compound  theory  unrelaxed work of separation [J/m²]
ZrC(100)/GaS monolayer contact  ML-r²SCAN+rVV10  0.50
NiAl(110)/SnSe monolayer contact  ML-r²SCAN+rVV10  1.24
Ta₂Se/MoS₂ monolayer contact  ML-r²SCAN+rVV10  0.35
monolayer SnO on NbN(100)  ML-r²SCAN+rVV10  1.16
Ta₂Se/ZrS₂ monolayer contact  ML-r²SCAN+rVV10  0.43
VS₂/MoTe₂ monolayer contact  ML-r²SCAN+rVV10  0.35
Pt₃Sn(111)/HfS₂ monolayer contact  ML-r²SCAN+rVV10  0.82
ZrSiS/Bi₂Se₃ monolayer contact  ML-r²SCAN+rVV10  0.30
VSe₂/BiOBr monolayer contact  ML-r²SCAN+rVV10  0.24
Rh(100)/GaTe monolayer contact  ML-r²SCAN+rVV10  1.64
monolayer MoSi2N4 on Fe(100)  ML-r²SCAN+rVV10  0.50
VN(100)/BiOI monolayer contact  ML-r²SCAN+rVV10  0.39
Rh(111)/WSe₂ monolayer contact  ML-r²SCAN+rVV10  1.26
graphite/Bi₂Te₃ monolayer contact  ML-r²SCAN+rVV10  0.26
monolayer MoTe2 on NiAl(110)  ML-r²SCAN+rVV10  0.78
TiSe₂/antimonene monolayer contact  ML-r²SCAN+rVV10  0.26
In(001)/WS₂ monolayer contact  ML-r²SCAN+rVV10  0.38
Pd(111)/PtTe₂ monolayer contact  ML-r²SCAN+rVV10  1.93
Td-MoTe₂/SnS₂ monolayer contact  ML-r²SCAN+rVV10  0.24
monolayer HfS2 on Ti3C2Cl2  ML-r²SCAN+rVV10  0.24
Zn(0001)/SnS₂ monolayer contact  ML-r²SCAN+rVV10  0.52
NbN(100)/arsenene monolayer contact  ML-r²SCAN+rVV10  1.36
Ir(111)/ZrSe₂ monolayer contact  ML-r²SCAN+rVV10  1.40
Ni(100)/PtS₂ monolayer contact  ML-r²SCAN+rVV10  2.09